# Values estimated by a neural network for possibly hypothetical materials (not first-principles results)

| Compound | Symmetry | Case | Method | Remark | Result |
|---|---|---|---|---|---|
| La4GeTe3 | I4/mmm | - | ML-r2SCAN+rVV10 | - | estimated bandgap 0.0 eV |
| H₈C₈O₃ | P2₁ | (100) slab | ML-r2SCAN+rVV10 | - | valence band maximum below the vacuum level 5.4 eV |
| Ra₆InGaSb₃N₃ | C2/m | - | ML-HSE06+D3 | - | formation energy per atom -0.8 eV/atom |
| RbLiThS₃ | Cmcm | - | ML-r2SCAN+rVV10 | - | hole effective mass 2.2 m_0 |
| amorphous P63Al37 oxynitride with 25% N | - | - | ML-DFT-r2SCAN | a learned potential made the glass | ε_s 5.9 |
| Ba₂Bi₆Te₂₁Pt₂Pb₁₂ | R-3m | - | ML-DFT-r2SCAN | - | bulk modulus B_0 39 GPa |
| InAs₁₋ₓPₓ (x = 0.25)/AlₓGa₁₋ₓSb (x = 0.375) (substrate: InP(001)) | - | - | ML-HSE06+SOC | this method failed a lab check | CBO (second layer − the first layer) 1.0 eV |
| Sr₈Zn₇N₈Sb | Cm | - | ML-DFT-r2SCAN | - | elastic shear modulus 32 GPa |